Estimated by a model fitted to DFT

* 2H-MoS2 (P63/mmc), Br on S's site next to Si on S's site: estimated HSE binding energy E_b (positive if bound) for (Br_S–Si_S)^1+ from Br_S^1+ + Si_S^0 0.07 eV
* 2H-WSe2 (P63/mmc), Cd on W's site next to interstitial Cl: ML-predicted HSE (remark: shallow levels aren't counted) trap level E_t − E_v (2−/1−) 1.17 eV
* α-quartz SiO2 (P3221), F on O's site next to Sc on Si's site: ML-estimated HSE binding energy E_b (positive if bound) for neutral pair from neutral constituents 6.53 eV
* β-Ga2O3, Sr–vacancy defect pair (SrGa–VGa): ML-HSE binding energy E_b (positive if bound) for (Sr_Ga–V_Ga)^1- from Sr_Ga^1- + V_Ga^0 1.41 eV
* AlN, Ge–Si defect pair (GeAl–SiN): ML-predicted HSE binding energy E_b (positive if bound) for (Ge_Al–Si_N)^0 from Ge_Al^1+ + Si_N^1- 1.63 eV
* zinc-blende ZnS (F-43m), Ag–N defect pair (AgZn–NS): ML-estimated HSE binding energy E_b (positive if bound) for (Ag_Zn–N_S)^2- from Ag_Zn^1- + N_S^1- -0.38 eV
* hexagonal La2O3 (P-3m1), Be–O defect pair (Be_La–O_i): estimated HSE binding energy E_b (positive if bound) for neutral pair from neutral constituents 0.48 eV
* monoclinic ZnGaInO4 (P2/m), Ge–Cr defect pair (Ge_Zn–Cr_i), compositionally ordered alloy: ML-HSE binding energy E_b (positive if bound) for Fermi level at the conduction band minimum 0.21 eV
* wurtzite ZnO (P63mc), interstitial Fe next to interstitial K: estimated HSE (remark: shallow levels aren't counted) trap depth E_c − E_t (1+/2+) 0.51 eV
* baddeleyite-type HfO2, As–Na defect pair (AsHf–NaHf): ML-predicted HSE binding energy E_b (positive if bound) for (As_Hf–Na_Hf)^0 from As_Hf^1+ + Na_Hf^1- 1.05 eV
* 4H-SiC (P63mc), Al–Au defect pair (AlSi–AuC): surrogate HSE (remark: shallow levels aren't counted) trap level E_t − E_v (1−/0) 1.52 eV
* Si, Cl–Cr defect pair (Cl_i–Cr_i): ML-HSE (remark: shallow levels aren't counted) trap level E_t − E_v (1+/2+) 0.28 eV